{"formula": "Ba2Tm6Sc4S17", "sg": "P-62m", "xc": "ML-r²SCAN shifted to the HSE06 gap", "optical anisotropy Δn in the long-wavelength limit": 0.036}
{"formula": "CsK2Mg2Cl7", "sg": "I4/mmm", "xc": "ML-r²SCAN+rVV10 shifted to the HSE06 gap", "optical anisotropy Δn in the long-wavelength limit": 0.0021}
{"formula": "CuCS2", "sg": "I-42d", "xc": "ML-r²SCAN shifted to the HSE06 gap", "optical anisotropy Δn in the long-wavelength limit": 0.37}
{"formula": "EuSc6CoI2Br10", "sg": "P-1", "xc": "ML-r²SCAN+rVV10 shifted to the HSE06 gap", "optical anisotropy Δn in the long-wavelength limit": 0.28}
{"formula": "PZT 60/40", "sg": "R3m", "xc": "ML-r²SCAN shifted to the HSE06 gap", "optical anisotropy Δn in the long-wavelength limit": 0.054}
{"formula": "RbLiHPO3", "sg": "C2", "xc": "ML-r²SCAN shifted to the HSE06 gap", "optical anisotropy Δn in the long-wavelength limit": 0.0175}
{"formula": "gadolinium digermanate", "sg": "C2/m", "xc": "ML-r²SCAN shifted to the HSE06 gap", "optical anisotropy Δn in the long-wavelength limit": 0.039}
{"formula": "CsNaU2Se4O2", "sg": "P21/m", "xc": "ML-r²SCAN+rVV10 shifted to the HSE06 gap", "optical anisotropy Δn in the long-wavelength limit": 0.41}
{"formula": "Gd4Y2S4N3Cl", "sg": "P1", "xc": "ML-r²SCAN shifted to the HSE06 gap", "optical anisotropy Δn in the long-wavelength limit": 0.054}
{"formula": "C13H16N4OS", "sg": "P-1", "xc": "ML-r²SCAN+rVV10 shifted to the HSE06 gap", "optical anisotropy Δn in the long-wavelength limit": 0.32}
{"formula": "RbLaS2", "sg": "R-3m", "xc": "ML-r²SCAN+rVV10 shifted to the HSE06 gap", "optical anisotropy Δn in the long-wavelength limit": 0.096}
{"formula": "La3MnFeSe7", "sg": "P63", "xc": "ML-r²SCAN shifted to the HSE06 gap", "optical anisotropy Δn in the long-wavelength limit": 0.0263}
{"formula": "YBiTe3", "sg": "R3m", "xc": "ML-r²SCAN+rVV10 shifted to the HSE06 gap", "optical anisotropy Δn in the long-wavelength limit": 0.152}
{"formula": "Ge4H16Cl2N8NiS4", "sg": "I4", "xc": "ML-r²SCAN+rVV10 shifted to the HSE06 gap", "optical anisotropy Δn in the long-wavelength limit": 0.045}
{"formula": "CaBi2Se4", "sg": "Imma", "xc": "ML-r²SCAN shifted to the HSE06 gap", "optical anisotropy Δn in the long-wavelength limit": 0.203}
{"formula": "Ca3H2As4O14", "sg": "C2/c", "xc": "ML-r²SCAN shifted to the HSE06 gap", "optical anisotropy Δn in the long-wavelength limit": 0.035}
{"formula": "C8H16Np2O2S2", "sg": "P21/c", "xc": "ML-r²SCAN+rVV10 shifted to the HSE06 gap", "optical anisotropy Δn in the long-wavelength limit": 0.122}
{"formula": "CuMg2TeO6", "sg": "P1", "xc": "ML-r²SCAN+U shifted to the HSE06 gap", "optical anisotropy Δn in the long-wavelength limit": 0.088}
{"formula": "SrLa2Co2O7", "sg": "I4/mmm", "xc": "ML-r²SCAN shifted to the HSE06 gap", "optical anisotropy Δn in the long-wavelength limit": 0.047}
{"formula": "LiAlSb4O8", "sg": "P-4b2", "xc": "ML-r²SCAN shifted to the HSE06 gap", "optical anisotropy Δn in the long-wavelength limit": 0.037}
{"formula": "YScBi2Se6", "sg": "R3m", "xc": "ML-r²SCAN shifted to the HSE06 gap+SOC", "optical anisotropy Δn in the long-wavelength limit": 0.192}
{"formula": "ZnBi4Sn3O13", "sg": "R3", "xc": "ML-r²SCAN shifted to the HSE06 gap+SOC", "optical anisotropy Δn in the long-wavelength limit": 0.041}
{"formula": "C7F7ClCuN", "sg": "P21/c", "xc": "ML-r²SCAN+rVV10 shifted to the HSE06 gap", "optical anisotropy Δn in the long-wavelength limit": 0.268}
{"formula": "Tb3OsO7", "sg": "Amm2", "xc": "ML-r²SCAN shifted to the HSE06 gap", "optical anisotropy Δn in the long-wavelength limit": 0.066}